Machine-learning estimates, not calculations

## α-quartz silicon dioxide, diffusion of interstitial Sb, q = +1
estimated HSE results
migration barrier: 0.61 eV

## Si2N2O in Cmc21, Mo migration by the interstitial mechanism, orthorhombic, charge +3
estimated r²SCAN results
migration barrier: 0.92 eV